Estimated by a model fitted to DFT

ML-r²SCAN+rVV10 predicts that Cmcm TiSi2(021) on R-3m NaYS2(0001) (remark: this method failed a lab check: work of separation) has an interfacial work of separation of 0.4 J/m². ML-r²SCAN+rVV10 predicts that a tetragonal ZnGeP2 (101)/tetragonal BaTiO3 (110) stack has an interfacial work of separation of 0.83 J/m². ML-r²SCAN+rVV10 gives a tetragonal Zr3Te (110)/tetragonal Ba2CaWO6 (112) stack (remark: this method failed a lab check: work of separation) an interfacial work of separation of 2.47 J/m². ML-r²SCAN+rVV10 predicts that CuPd(110) on Li2CO3(001) (zabuyelite structure) (remark: this method failed a lab check: a work of adhesion's change between two substrates) has an interfacial work of separation of 0.51 J/m².